| crystal | symmetry | method | Fermi-level density of states [per eV per atom] |
|---|---|---|---|
| monoclinic Cu₂Hf₂Ir₃ | Cc | ML-DFT-r2SCAN | 0.46 |